Compound; Space group; Functional; Energy of cohesion [eV/atom]
Pd14Sn35Co2Ga5Hf8; R3, No. 146; ML-r2SCAN; 4.19